Estimated by a model fitted to DFT

Q: What does surrogate r2SCAN+rVV10 give for YGe3(001) [Cmcm]/Cu3Al(001) [Pmmn]?
A: The W_sep is 2.2 J/m2.